NaGeSb(010) surface (Pnma) by ML-r2SCAN meta-GGA → ionization potential (IP) 4.13 eV
NaGdPd2F8 (I422), (411) surface by ML-r2SCAN meta-GGA → ionization potential (IP) 6.54 eV
KLi2VSe4 (I-42m), (100) surface by ML-r2SCAN meta-GGA → ionization potential (IP) 6.11 eV
FeTiO3(130) surface (Cmcm) by ML-r²SCAN+U → ionization potential (IP) 4.37 eV
Li2ZnF4 (P4122), (110) surface by ML-r²SCAN+rVV10 → ionization potential (IP) 7.62 eV
Na4TiW2O9 (I-4), (110) surface by ML-r²SCAN+U → ionization potential (IP) 3.23 eV
Hf2SnO6(001) surface (P2) by ML-r²SCAN+rVV10 → ionization potential (IP) 7.04 eV
Fr2RbEuF6 (Fm-3m), (211) surface by ML-r2SCAN meta-GGA → ionization potential (IP) 4.85 eV